Machine-learning estimates for real and hypothetical materials (not calculations)

YTaSe₄ (P2/c, No. 13), iodine on the selenium site | ML-r²SCAN with HSE06 band edges (remark: further charges may be stable) | (0/1-) CTL above the VBM: 1.43 eV
CaZrGeO5 (P-1), Cl on O's site | ML-hybrid DFT (HSE06) (remark: further charges may be stable) | (0/1-) CTL above the VBM: 4.25 eV
CaAgSb (Pnma), Li on Ca's site | ML-hybrid DFT (HSE06) (remark: further charges may be stable) | (0/1-) CTL above the VBM: 0.01 eV
magnesium pyrovanadate (No. 2), N$_\text{O}$ | ML-r²SCAN with HSE06 band edges (remark: further charges may be stable) | (0/1-) CTL above the VBM: 2.21 eV